Estimates, from a fitted model

For each compound: ML-estimated band-gap energy [electron volts]; ML-estimated Debye temperature θ_D [K]; ML-estimated mean atomic volume [Å³]; ML-estimated thermal conductivity [W/(m K)]; ML-estimated formation enthalpy [eV/at.]
MoLi₂S₄ 2.23, 235, 22.5, 2.70, -0.93
Sr6V3Ga2Bi5O24 2.71, 309, 15.39, 1.10, -2.39
WCrO₃ 1.45, 490, 10.22, 10.0, -2.08
Ge₀.₀₈Pb₀.₉₂Se₀.₉S₀.₁ 0.28, 171, 28.2, 0.97, -0.47
CsSbP₂Se₆ 2.10, 148, 29.4, 0.63, -0.46
Ca5Sn2As6 0.71, 283, 25.7, 1.47, -0.97
ReMgNd₂O₆ 1.43, 437, 12.26, 2.93, -3.01
Bi₀.₁Br₉Cs₃Sb₁.₉ 2.49, 128, 38.1, 0.296, -1.31
NbBa₄As₃Se₁₂ 1.38, 185, 29.0, 0.53, -1.17
Pr₂Co₀.₂Mg₀.₈TiO₆ 2.22, 497, 11.94, 2.59, -3.46
Ba₀.₁Cd₀.₉S 2.44, 212, 25.2, 2.43, -0.91
Te₀.₉₇MnSe₀.₀₃ 1.72, 192, 26.4, 2.19, -0.56
Mo₂OSe₃ 1.51, 269, 18.49, 15.9, -0.99
MnBa₂Ge₂S₆O 3.15, 244, 25.2, 1.09, -1.49
Rb2CuF3.6Cl0.4 (Pnma) 2.91, 232, 18.74, 1.15, -2.47
Ni₁.₈Mg₀.₂GeO₄ 3.86, 575, 10.03, 7.0, -1.72